Predictions of a model fitted to DFT for real and hypothetical materials:

ML-r²SCAN+rVV10 run on orthorhombic strontium copper chromium selenide (SrCuCrSe3) (Cmcm), (Sr_Cr + Cr_Sr) defect complex, charge: 0 finished: antisite pair formation energy (nearby sites) = 2.65 eV
ML-r2SCAN meta-GGA run on Y3In/HfSiO4 interface (remark: a learned potential made the glass) finished: unrelaxed interfacial separation energy per unit area = 2.84 J/m2
ML-r2SCAN meta-GGA run on CaGdZn4 (Imm2) finished: bulk resistivity at room temperature = 42.0 micro-ohm cm
ML-r2SCAN meta-GGA run on tetragonal cadmium beryllium selenide (CdBeSe2) (I-42d) finished: high-frequency dielectric constant ε∞ = 6.17
ML-r²SCAN+rVV10 run on AuZn(110)/YInO3(11-20) (remark: this method failed a lab check) finished: work of separation = 1.24 J/m2
ML-r2SCAN meta-GGA run on Nb5Si3 contact to CdTe(001) finished: energy per unit interface area = 1.13 J/m2
ML-r²SCAN+rVV10 with HSE06 band edges run on P21/c SrBiO3(011) on Pnnm RuAs2(010) finished: valence band offset of SrBiO3 with respect to RuAs2 = -0.03 eV
ML-RPBE run on tetragonal Pr2NbO4(SbO4) (I-4m2), (100) surface plane finished: RPBE adsorption energy of C = 4.65 eV
ML-DD-RSH-CAM run on orthorhombic Sn3GeO8 (Immm), germanium-on-tin antisite (remark: further charges may be stable) finished: (0/1+) thermodynamic transition level above the valence band edge = 1.21 eV
ML-r2SCAN meta-GGA run on monoclinic Mg-Ag-In compound Mg8Ag2In (C2/m) finished: E_f = -0.09 eV/atom
ML-DFT (PBEsol) run on tetragonal Mg-V-Pd compound MgVPd14 (P4/mmm), (212) surface plane finished: workfunction = 4.97 eV
ML-r²SCAN+rVV10 run on orthorhombic CoGeI4 (Cmcm) finished: E_f = -0.23 eV/atom